Properties predicted by machine learning for possibly hypothetical materials (not calculations).

When Ca3ZrGa4 [P4/mmm] is calculated with ML-DFT-r2SCAN, the interband ε2 at 1.25 eV is 24.4.
When Ag2CaTe4 [I-42m] is calculated with ML-r²SCAN+rVV10, the interband ε2 at 1.25 eV is 8.6.
We ran ML-DFT-r2SCAN on Ca2La2Mg3Ga3Au4 [C2/m] and found that its interband ε2 at 1.25 eV is 26.6.
We ran ML-DFT-r2SCAN on Sc4Pt3In [P4/mmm] and found that its interband ε2 at 1.25 eV is 12.6.
We ran ML-DFT-r2SCAN on NiAg2Zn3 [Cmmm] and found that its interband ε2 at 1.25 eV is 6.8.
When SrPtHf [Immm] is calculated with ML-DFT-r2SCAN, the interband ε2 at 1.25 eV is 14.1.
We ran ML-DFT-r2SCAN on Rh4MnCo3 [I4/mmm] and found that its interband ε2 at 1.25 eV is 40.8.
We ran ML-DFT-r2SCAN on Hf2Ir3Al9 [Cmcm] and found that its interband ε2 at 1.25 eV is 20.4.
We ran ML-DFT-r2SCAN on YW2Zn2C [P4/mmm] and found that its interband ε2 at 1.25 eV is 25.4.
We ran ML-DFT-r2SCAN on Co3ZnAl4 [P4/mmm] and found that its interband ε2 at 1.25 eV is 31.1.
When CeCo5P3 [Pmma] is calculated with ML-DFT-r2SCAN, the interband ε2 at 1.25 eV is 33.5.
We ran ML-DFT-r2SCAN on AuIrSn4 [I4/mcm] and found that its interband ε2 at 1.25 eV is 36.4.
We ran ML-r²SCAN+rVV10 on Ni2PdCl3 [P21/m] and found that its interband ε2 at 1.25 eV is 8.1.
We ran ML-DFT-r2SCAN on Hf3Ni4Ge2Si2 [Immm] and found that its interband ε2 at 1.25 eV is 27.1.
We ran ML-DFT-r2SCAN on Cr2Ir3N [R-3m] and found that its interband ε2 at 1.25 eV is 48.2.
When Ba10Sn9Te6Pd30 [P1] is calculated with ML-DFT-r2SCAN, the interband ε2 at 1.25 eV is 21.5.
When Ti2AgHg3GePt2 [Cm] is calculated with ML-DFT-r2SCAN, the interband ε2 at 1.25 eV is 31.4.
When NaCu2Si16Pd7Ru14 [I4/mmm] is calculated with ML-DFT-r2SCAN, the interband ε2 at 1.25 eV is 18.8.
We ran ML-DFT-r2SCAN on Zr2ZnFeCuRh3 [P1] and found that its interband ε2 at 1.25 eV is 32.0.
When CoPd3Bi2 [P4/mmm] is calculated with ML-DFT-r2SCAN, the interband ε2 at 1.25 eV is 37.2.
When SrTiC [P4/nmm] is calculated with ML-DFT-r2SCAN, the interband ε2 at 1.25 eV is 14.6.
We ran ML-DFT-r2SCAN on Al5AsRu6WAu5 [I-4] and found that its interband ε2 at 1.25 eV is 30.0.
We ran ML-DFT-r2SCAN on Sr6Zn5Ga [Cmmm] and found that its interband ε2 at 1.25 eV is 14.5.
When Pd4P [Pm] is calculated with ML-DFT-r2SCAN, the interband ε2 at 1.25 eV is 31.0.
When Mg3Y4Ge [R-3m] is calculated with ML-DFT-r2SCAN, the interband ε2 at 1.25 eV is 25.1.
We ran ML-DFT-r2SCAN on Sc5Ir4Au [P4/mmm] and found that its interband ε2 at 1.25 eV is 38.2.
When Mn2SnGe [Imm2] is calculated with ML-DFT-r2SCAN, the interband ε2 at 1.25 eV is 31.6.
When LaYH4 [P4/mmm] is calculated with ML-DFT-r2SCAN, the interband ε2 at 1.25 eV is 3.68.
When Al6In4Ag4Pt3Au17 [P4/mmm] is calculated with ML-DFT-r2SCAN, the interband ε2 at 1.25 eV is 26.0.
We ran ML-DFT-r2SCAN on Y11Ag4In9 [Cmmm] and found that its interband ε2 at 1.25 eV is 27.2.
We ran ML-r²SCAN+rVV10 on SrPd2Sn2 [I4/mmm] and found that its interband ε2 at 1.25 eV is 14.7.
When MgPt3Cu2 [Cmmm] is calculated with ML-DFT-r2SCAN, the interband ε2 at 1.25 eV is 24.0.